Task: estimate the ML-HSE06 result for CaMgO2 (calcium magnesium oxide) (space group P4/n) (remark: without LO-TO splitting).
Answer: top zone-centre optical mode 677 cm^-1

Task: estimate the ML-r2SCAN+rVV10 result for melt-quenched amorphous La0.65Al0.22Sr0.13Ox (remark: a learned potential made the glass).
Answer: energy of formation from the elements -3.53 eV atom⁻¹

Task: estimate the ML-r2SCAN+rVV10 result for monolayer HfS2/Bi(0001).
Answer: work of separation without relaxation 0.29 J m⁻²

Q: What does ML-r2SCAN give for the ScIr/CdS(10-10) metal-semiconductor junction?
A: The interface energy is -0.22 J m⁻².

Task: estimate the ML-r2SCAN result for the (010) surface plane of SnGd2B2O8 (space group Pbcn).
Answer: surface energy σ 1.15 J m⁻²

Task: estimate the ML-RPBE result for the (100) surface plane of GaTi2Ge3 (space group Amm2).
Answer: DFT-RPBE adsorption energy E_ads of O -0.78 eV

Task: estimate the ML-RPBE result for the (211) surface of W3Cr (space group Fm-3m).
Answer: RPBE adsorption energy of CO -1.94 eV

Q: What does ML-r2SCAN give for the (11-1) surface plane of In7Cu10 (space group C2/m)?
A: The vacuum work function is 4.30 eV.

Q: What does ML-r2SCAN give for the (100) surface plane of Ni4Al4Hf2La (space group I4mm)?
A: The vacuum work function is 4.01 eV.

Task: estimate the ML-r2SCAN result for Fe8Sr4Na2KAs8P4 (space group P-1).
Answer: estimated E_gap 0.00 eV

Task: estimate the ML-r2SCAN result for ordered Ga0.25Sc0.75N (space group Cm).
Answer: ε_s 15.1

Task: estimate the ML-r2SCAN+rVV10 result for Hf2GdK6Te6Cl3 (space group Pm-3).
Answer: ΔE_f -1.54 eV atom⁻¹

Q: What does ML-r2SCAN+rVV10 give for Cs4OF2 (space group Cmmm)?
A: The hole effective mass is 3.22 m0.

Task: estimate the ML-r2SCAN result for a pair of Fe_Si and Si_Fe antisite defects in tetragonal iron disilicide (charge: 0).
Answer: energy required to interchange two atoms on nearby lattice sites 3.83 eV

Q: What does ML-r2SCAN+rVV10 give for a film of Nb3S4(10-10) [P63/m] on Fe3Al(100) [Fm-3m] (remark: this method failed a lab check)?
A: The work of separation W_sep is 2.21 J m⁻².

Q: What does ML-r2SCAN+rVV10 give for ThCeBa2P4 (space group P2/m)?
A: The ΔE_f is -1.51 eV atom⁻¹.

Q: What does ML-HSE06 give for ordered Sc0.4In0.6N (space group I4mm)?
A: The ΔE_f is -0.59 eV atom⁻¹.

Task: estimate the ML-r2SCAN result for Ti3Ga on CdSe(000-1).
Answer: interface energy -0.37 J m⁻²

Q: What does ML-r2SCAN+rVV10 give for a film of CuAlS2(103) [I-42d] on V3Sb(100) [Pm-3n] (remark: this method failed a lab check)?
A: The work of separation W_sep is 2.62 J m⁻².

Q: What does ML-HSE06 + spin-orbit coupling give for an In0.5Al0.1875Ga0.3125As/Ga0.75Al0.25As heterostructure grown on Ge(110) (remark: this method failed a lab check)?
A: The E_c(Al0.25Ga0.75As) - E_c(In0.5Al0.1875Ga0.3125As) is 0.33 eV.

Q: What does ML-r2SCAN+rVV10 give for a film of LiOH(001) [P4/nmm] on In(101) [I4/mmm], lattice match 4 (remark: this method failed a lab check)?
A: The work of separation W_sep is 0.29 J m⁻².

Q: What does ML-HSE06 + spin-orbit coupling give for a Mg0.75Hg0.25S/AlP heterostructure grown on GaAs(001) (remark: this method failed a lab check)?
A: The E_v(Hg0.25Mg0.75S) - E_v(AlP) is -1.02 eV.

Q: What does ML-r2SCAN+rVV10 with HSE06 band edges give for monolayer MoTe2 on NbSe2 (remark: this method failed a lab check)?
A: The electron Schottky barrier is 1.37 eV.

Q: What does ML-r2SCAN give for amorphous Sn54Zn29W17 oxide (remark: a learned potential made the glass)?
A: The ε(0) is 14.8.